Predictions of a model fitted to DFT for materials that may not exist (not first-principles results).

ML-hybrid DFT (HSE06) run on Li2SnTeO6 in P-31c finished: electronic part of the relative permittivity (ε_el) = 3.30
ML-r²SCAN with HSE06's shift run on ZrSiOx glass (Zr:Si = 76:24) (remark: a learned potential made the glass; this method failed a lab check) finished: estimated Tauc optical gap = 5.27 eV
ML-r²SCAN+U+rVV10 run on Ti2HfCl6 in No. 12 finished: conduction-band effective mass = 3.4 m_e
ML-hybrid DFT (HSE06) run on VIn2KN4 in No. 152, (10-14)-oriented surface, from the bulk band edges finished: ionization potential (IP) = 4.83 eV
ML-DFT (r2SCAN) run on TlKRb2Cl6 in No. 12 finished: conduction-band effective mass = 1.09 m_e
ML-PBEsol + spin-orbit coupling run on Pt4Cd2Al3Zr3Ca2 in No. 146 finished: electron-phonon resistivity at 300 K = 86 micro-ohm cm
ML-DFT (r2SCAN) run on Sc3MgY4B16 in No. 12 finished: rigidity modulus = 162 GPa
ML-r²SCAN+rVV10 run on Zr0.52S0.39Te0.09 glass (remark: a learned potential made the glass) finished: mass density (ρ) = 5.65 g/cm³